Learned estimates of DFT results for possibly hypothetical materials:

## monolayer ZrNCl on Pd(110)
ML-r²SCAN+rVV10 with HSE06 band edges results
remark: this method failed a lab check
electron barrier height: 0.14 eV

## single-layer BiOI on a NbS2 electrode
ML-r²SCAN+rVV10 with HSE06 band edges results
remark: this method failed a lab check
electron barrier height: 1.31 eV

## single-layer GaSe on a NbC(100) electrode
ML-r²SCAN+rVV10 with HSE06 band edges results
remark: this method failed a lab check
electron barrier height: 0.38 eV

## single-layer MoSSe (S side down) on a Ta2Se electrode
ML-r²SCAN+rVV10 with HSE06 band edges results
remark: this method failed a lab check
electron barrier height: 0.12 eV

## single-layer SnO on a RuO2(110) electrode
ML-r²SCAN+rVV10 with HSE06 band edges results
remark: this method failed a lab check
electron barrier height: 2.32 eV

## single-layer SnS2 on a Ti(0001) electrode
ML-r²SCAN+rVV10 with HSE06 band edges results
remark: this method failed a lab check
electron barrier height: 1.11 eV

## monolayer BiOCl on HfSiS
ML-r²SCAN+rVV10 with HSE06 band edges results
remark: this method failed a lab check
electron barrier height: 0.08 eV

## single-layer GeSe on a graphite electrode
ML-r²SCAN+rVV10 with HSE06 band edges results
remark: this method failed a lab check
electron barrier height: 1.40 eV

## single-layer Sb2Te3 on a Ti2CCl2 electrode
ML-r²SCAN+rVV10 with HSE06 band edges results
remark: this method failed a lab check
electron barrier height: 0.23 eV

## single-layer PdS2 on a MoSi2(110) electrode
ML-r²SCAN+rVV10 with HSE06 band edges results
remark: this method failed a lab check
electron barrier height: 0.67 eV

## single-layer WSSe (Se side down) on a Pd(100) electrode
ML-r²SCAN+rVV10 with HSE06 band edges results
remark: this method failed a lab check
electron barrier height: 1.25 eV

## single-layer GaSe on a Pd(111) electrode
ML-r²SCAN+rVV10 with HSE06 band edges results
remark: this method failed a lab check
electron barrier height: 1.23 eV

## single-layer Bi2Se3 on a Td-MoTe2 electrode
ML-r²SCAN+rVV10 with HSE06 band edges results
remark: this method failed a lab check
electron barrier height: -0.47 eV

## single-layer MoSi2N4 on a Co(10-10) electrode
ML-r²SCAN+rVV10 with HSE06 band edges results
remark: this method failed a lab check
electron barrier height: 0.05 eV

## single-layer WSe2 on a CoSi2(110) electrode
ML-r²SCAN+rVV10 with HSE06 band edges results
remark: this method failed a lab check
electron barrier height: 0.86 eV

## single-layer ZrNCl on a ZrSiTe electrode
ML-r²SCAN+rVV10 with HSE06 band edges results
remark: this method failed a lab check
electron barrier height: 0.34 eV